## AuTi4S8 (C2/m)
ML-r2SCAN meta-GGA results
ε″ (interband, 1 eV): 8

## monoclinic SnRuY2Si (C2/m, No. 12)
ML-r2SCAN meta-GGA results
ε″ (interband, 1 eV): 24

## Pr2Cd3Sb4 (P63mc)
ML-r²SCAN+rVV10 results
ε″ (interband, 1 eV): 9

## monoclinic GaIn3Ba2 (Cm, No. 8)
ML-r2SCAN meta-GGA results
ε″ (interband, 1 eV): 25

## tetragonal RhPt2Sc (P4/mmm, No. 123)
ML-r2SCAN meta-GGA results
ε″ (interband, 1 eV): 40

## orthorhombic Ru5Zr (Cmmm, No. 65)
ML-r2SCAN meta-GGA results
ε″ (interband, 1 eV): 71

## tetragonal Pt3LaP (P4mm, No. 99)
ML-r2SCAN meta-GGA results
ε″ (interband, 1 eV): 37

## trigonal InAg2Y3 (P-3m1, No. 164)
ML-r2SCAN meta-GGA results
ε″ (interband, 1 eV): 21

## tetragonal Ta4HfC4 (I4/m, No. 87)
ML-r2SCAN meta-GGA results
ε″ (interband, 1 eV): 32

## monoclinic Ga3ZnHf3 (P21/m, No. 11)
ML-r2SCAN meta-GGA results
ε″ (interband, 1 eV): 28

## orthorhombic Zr6BeN4 (Cmcm, No. 63)
ML-r2SCAN meta-GGA results
ε″ (interband, 1 eV): 35

## monoclinic Au11AlMg (C2/m, No. 12)
ML-r2SCAN meta-GGA results
ε″ (interband, 1 eV): 34

## orthorhombic Tl5Au7Zr (Imm2, No. 44)
ML-r2SCAN meta-GGA results
ε″ (interband, 1 eV): 58

## orthorhombic Zn2Ce (Imma, No. 74)
ML-r2SCAN meta-GGA results
ε″ (interband, 1 eV): 43

## orthorhombic Ag3W (Pmmn, No. 59)
ML-r2SCAN meta-GGA results
ε″ (interband, 1 eV): 33

## tetragonal GaCu4Pt5 (P4/mmm, No. 123)
ML-r2SCAN meta-GGA results
ε″ (interband, 1 eV): 30

## rhombohedral RhLaAs2 (R-3m, No. 166)
ML-r2SCAN meta-GGA results
ε″ (interband, 1 eV): 29

## orthorhombic In2NiBa (Cmcm, No. 63)
ML-r2SCAN meta-GGA results
ε″ (interband, 1 eV): 27

## tetragonal AgRu2Mg2Y5 (P4/mbm, No. 127)
ML-r2SCAN meta-GGA results
ε″ (interband, 1 eV): 37

## tetragonal PdZn2Fe3 (P4/mmm, No. 123)
ML-r2SCAN meta-GGA results
ε″ (interband, 1 eV): 33

## NiPtZnIn (P4mm)
ML-r2SCAN meta-GGA results
ε″ (interband, 1 eV): 15

## cubic Sn3Ir4 (I-43d, No. 220)
ML-r2SCAN meta-GGA results
ε″ (interband, 1 eV): 34

## LaCu5Ga7 (Imm2)
ML-r2SCAN meta-GGA results
ε″ (interband, 1 eV): 46

## hexagonal PtCd14Sb (P-6m2, No. 187)
ML-r2SCAN meta-GGA results
ε″ (interband, 1 eV): 65

## Ni7SnSb2 (I4/mmm)
ML-r2SCAN meta-GGA results
ε″ (interband, 1 eV): 55

## hexagonal LuY4N3 (P63/mmc, No. 194)
ML-r2SCAN meta-GGA results
ε″ (interband, 1 eV): 20

## cubic SnErCeGe2 (Pn-3, No. 201)
ML-r2SCAN meta-GGA results
ε″ (interband, 1 eV): 37

## tetragonal AlRh4Sc2Si (P4/mmm, No. 123)
ML-r2SCAN meta-GGA results
ε″ (interband, 1 eV): 24

## hexagonal InRu2Sc (P63/mmc, No. 194)
ML-r2SCAN meta-GGA results
ε″ (interband, 1 eV): 42

## rhombohedral Y2SiZn (R3m, No. 160)
ML-r2SCAN meta-GGA results
ε″ (interband, 1 eV): 28

## tetragonal MgAg4Ni5 (P4/mmm, No. 123)
ML-r2SCAN meta-GGA results
ε″ (interband, 1 eV): 28

## tetragonal Sn4Co4FeTa4S (P4/mcc, No. 124)
ML-r2SCAN meta-GGA results
ε″ (interband, 1 eV): 21